Machine-learning estimates, not calculations

Crystal & Space group & Case & Theory & Remark & Result \\
\hline
beta-Si3N4 & P63/m & Hf_Si-Ta_Si pair & estimated HSE06 & shallow levels aren't counted & transition level above valence band (0/-1) 4.14 eV \\
zinc-blende SiGe & - & complex of the O-on-Ge substitution and the Cu interstitial at nearest-neighbour separation, an ordered alloy & ML-HSE06 & shallow levels aren't counted & +1/-1 level relative to the VBM 0.68 eV \\
germanium & - & first-neighbour pair formed by F occupying one Ge site and the F interstitial & ML-estimated HSE06 & shallow levels aren't counted & ε(+2/0) referenced to the valence band edge 0.48 eV \\
monoclinic HfO2 & P21/c & C on Hf's site next to Sn on Hf's site & ML-estimated HSE06 & shallow levels aren't counted & -4/-6 ionization level above the VBM 5.47 eV \\
diamond & - & nearest-neighbor pair of Mg at a C site and a Bi atom occupying a C site & ML-HSE06 & shallow levels aren't counted & position of the +1/0 level above the VBM 2.99 eV \\
MgO & Fm-3m & complex of substitutional In on the Mg sublattice and Zn at a Mg site & surrogate HSE06 & shallow levels aren't counted & transition level above valence band (+2/+1) 0.53 eV \\
diamond cubic Si & Fd-3m & Pd_Si-Cu_i complex & ML-predicted HSE06 & shallow levels aren't counted & +1/0 thermodynamic level (from VBM) 0.48 eV \\
β-Ga2O3 & - & C on O's site next to interstitial O & ML-estimated HSE06 & shallow levels aren't counted & transition level above valence band (+2/0) 3.04 eV \\
fluorite CaF2 & - & nearest-neighbor pair of a N_i interstitial and substitutional Re on the Ca sublattice & surrogate HSE06 & shallow levels aren't counted & position of the -1/-2 level above the VBM 8.6 eV \\
sinoite (Si2N2O) & - & Te on O's site next to interstitial Cl & ML-HSE06 & shallow levels aren't counted & ε(0/-1) referenced to the valence band edge 2.71 eV \\
theta-Al2O3 & - & Si_Al-Cr_i complex & surrogate HSE06 & shallow levels aren't counted & transition level above valence band (0/-1) 5.99 eV \\
zincite (ZnO) & - & Al_Zn-Mn_i complex & ML-estimated HSE06 & shallow levels aren't counted & transition level above valence band (+3/+2) 1.07 eV \\
Hf0.5Zr0.5O2 in hafnia's polar orthorhombic form, with Hf and Zr in alternate (001) planes & - & O monovacancy and Ta occupying one Zr site side by side & ML-HSE06 & shallow levels aren't counted & -2/-3 level, VBM-referenced 5.18 eV \\
zinc-blende CdTe & F-43m & nearest-neighbor pair of an extra, interstitial Mn atom and an Ag_Cd substitution & ML-estimated HSE06 & shallow levels aren't counted & transition level above valence band (+1/0) 0.69 eV \\
bixbyite In2O3 & - & molybdenum in place of one indium atom beside substitutional chlorine on the oxygen sublattice & ML-estimated HSE06 & shallow levels aren't counted & location of ε(+3/+2) above the valence band edge 1.8 eV \\
zinc-blende GaAs & - & complex of Si occupying one Ga site and interstitial Fe at nearest-neighbour separation & ML-HSE06 & shallow levels aren't counted & (+2/+1) level measured from the valence band maximum 0.37 eV \\